| formula | symmetry | case | theory | remark | result |
|---|---|---|---|---|---|
| hexagonal Ru(0001) on an orthorhombic PbBr2(100) substrate | - | - | ML-r²SCAN+rVV10 | this method failed a lab check | work of separation 1.1 J/m² |
| SrGaInSe4 | Pmna | interchange of one In atom and one Ga atom, charge: 0 | ML-r²SCAN+rVV10 | - | energy to exchange two nearby atoms 0.4 eV |
| Eu2HoTaO6 | P2_1/c | - | ML-r²SCAN | - | electronic permittivity 5.6 |
| film of tetragonal GeO2(101) on orthorhombic Ca3VN3(001) | - | - | ML-r²SCAN+rVV10 with HSE06 band edges | - | valence offset (film less substrate) -2.4 eV |
| K(110)/ScB2(10−11) interface | - | - | ML-r²SCAN+rVV10 | this method failed a lab check | work of separation 0.8 J/m² |
| Tl3Sr2YO8 | Pmc2_1 | - | ML-r²SCAN | without LO-TO splitting | highest zone-center phonon frequency 579 cm⁻¹ |
| AlAs/Hg0.0625Cd0.9375S on InP(001) | - | - | ML-HSE06 + spin-orbit coupling | this method failed a lab check | hole barrier from the first layer into the second 1.0 eV |
| amorphous Y0.4Si0.38K0.22OxNy (N/(N+O) = 0.2) | - | - | ML-r²SCAN with HSE06's shift | a learned potential made the glass; this method failed a lab check | predicted Tauc gap 4.5 eV |
| C2/m TaAs2(20-1) on R-3m YOF(0001) | - | - | ML-r²SCAN+rVV10 with HSE06 band edges | this method failed a lab check | electron barrier 3.5 eV |
| Hf | P6_3/mmc | isolated Sb impurity | ML-r²SCAN | - | heat of solution from its element -0.9 eV |
| TaFe3Ir4Sb4 | P-43m | - | ML-r²SCAN | - | bulk modulus 163 GPa |
| K2CaMgAt2Cl4 | P-1 | - | ML-r²SCAN+rVV10 | - | mean electron effective mass 0.4 electron masses |
| KCoF4 | I4_1/a | - | ML-HSE | - | predicted band gap 4.3 eV |
| bcc K(110)/wolframite NiWO4(120) interface | - | - | ML-r²SCAN+rVV10 with HSE06 band edges | this method failed a lab check | electron barrier 0.6 eV |
| V9Ge3MoO27 | Pmn2_1 | - | ML-r²SCAN+U | without LO-TO splitting | highest zone-center phonon frequency 884 cm⁻¹ |
| ScKSb | I4/mmm | (001) surface | ML-r²SCAN+rVV10 | - | work function 1.8 eV |